## C₁₄H₁₅ClN₂O in P-1, at 300 K
ML-r²SCAN results
isotopically pure κph: 1.51 W/m-K